ML estimates for real and hypothetical materials (not simulated directly).

Task: estimate the ML-r2SCAN meta-GGA result for Re2MnMg (space group Fm-3m).
Answer: ε2^inter(0.5 eV) 57

Task: estimate the ML-r2SCAN+rVV10 result for NbSe4 (niobium selenide) (space group No. 124).
Answer: average speed of sound 2.81 km s⁻¹

Q: What does ML-r2SCAN with HSE06's shift give for amorphous Bi55Si38Ti7 oxide (remark: a learned potential made the glass; this method failed a lab check)?
A: The real part of the refractive index at 633 nm is 2.080.

Task: estimate the ML-r2SCAN meta-GGA result for BaCu2O3 (barium copper oxide) (space group No. 65).
Answer: first-moment Debye temperature 522 K

Q: What does ML-r2SCAN meta-GGA give for SrY2Pt intermetallic (space group No. 160)?
A: The volume-specific absorption cross-section σ_abs/V of a small sphere in H₂O (400–700 nm) is 37.2 μm²/μm³.

Task: estimate the ML-r2SCAN+U+rVV10 shifted to the HSE06 gap result for Na2HgBr2Cl2 (space group No. 65).
Answer: absorption coefficient at 589 nm from direct transitions 0.0 per μm

Q: What does ML-r2SCAN meta-GGA give for Sr2La2As2IrPd (space group No. 65)?
A: The mean atomic volume is 26.8 Å3/atom.

Q: What does ML-r2SCAN meta-GGA give for TlZn7Bi2Pd2 intermetallic (space group No. 12)?
A: The theoretical density is 9.08 g cm⁻³.

Task: estimate the ML-r2SCAN+rVV10 result for amorphous silicon aluminum zirconium oxynitride (Al/(Si+Al+Zr) = 0.37, Zr/(Si+Al+Zr) = 0.15, N/(N+O) = 0.55) (remark: a learned potential made the glass).
Answer: average distance between bonded atoms 1.860 angstrom

Q: What does ML-r2SCAN+U give for BaFeBP2O8(OH)2 (space group No. 15)?
A: The bandwidth of spin-wave excitations is 5.4 meV.

Q: What does ML-r2SCAN+rVV10 give for F-43m GaSb(110) on Pnma ZrGe(010)?
A: The closest atomic contact across the interface is 2.55 angstrom.

Task: estimate the ML-r2SCAN meta-GGA result for the (111) facet of ordered Sr1.5Ca0.5RuH6 (space group No. 115).
Answer: position of filled surface states above the valence band edge 0.349 eV

Q: What does ML-r2SCAN + spin-orbit coupling give for HgSrSe2 (mercury strontium selenide) (space group No. 31)?
A: The conduction-band spin splitting is 0.4 meV.

Task: estimate the ML-r2SCAN shifted to the HSE06 gap result for CsLiPbF6 (space group P-31c).
Answer: Abbe number 49.0

Task: estimate the ML-r2SCAN shifted to the HSE06 gap + spin-orbit coupling result for Sn7TeBr12 (space group No. 148).
Answer: Abbe number 5.47

Task: estimate the ML-r2SCAN meta-GGA result for Rb2Ca(CO3)2 (space group R-3m).
Answer: vibrational Helmholtz free energy at 600 K -43 meV atom⁻¹